Neither calculated nor measured, every value below is a machine-learned model's estimate of what the named method would find. Some random noise has been added.

Next is the Y_Ge substitutional defect paired with one La atom in place of a host Ge atom at nearest-neighbour distance in germanium (remark: all defects neutral), where surrogate HSE06 puts the defect-defect binding energy at 2.32 eV.
The surrogate HSE06 result for the pair dissociation energy (energy needed to split the neutral pair into isolated neutral defects) of SiGe, ordered as zinc blende (the real alloy is random) with a single Co atom replacing Ge sitting right next to an extra N atom between lattice sites is 1.3 eV.
Checked the surrogate HSE06 total neutral-cluster binding energy for a vacant site bordered by one Sn and one S in substitutional positions in Ge and got 2.97 eV.
For substitutional As immediately neighbouring Li occupying one Ge site in germanium, surrogate HSE06 gives the pair dissociation energy (energy needed to split the neutral pair into isolated neutral defects) as 2.1 eV.
Surrogate HSE06 predicts the neutral-pair binding energy (positive when the pair is more stable than its separate neutral parts) for Zr at an interstitial site adjacent to one W atom in an interstitial position in SiGe, ordered as zinc blende (the real alloy is random) to be about 1.0 eV.
Checked the surrogate HSE06 attachment energy (one extra neutral interstitial joining a neutral cluster, positive if bound) for the complex formed when an extra Zn atom between lattice sites joins a vacancy with three Mg on neighbouring lattice sites in Ge and got 2.43 eV.
For the interstitial detachment energy (cost of moving the added interstitial far from the cluster, all species neutral) for the complex formed when interstitial O joins a vacant site bordered by one Bi in substitutional positions in Si, the surrogate HSE06 value is 1.9 eV.
Property: capture energy (drop in energy on adding one neutral interstitial to the neutral cluster); system: a single Hf interstitial trapped by a dopant-vacancy complex of composition Se3V in germanium; surrogate HSE06 value: 3.0 eV.
Surrogate HSE06 pairing energy (isolated neutral defects minus neutral pair, positive if bound) for the nearest-neighbour configuration of Sb occupying one Si site and a single Re atom replacing Ge in SiGe, ordered as zinc blende (the real alloy is random): 1.4 eV.
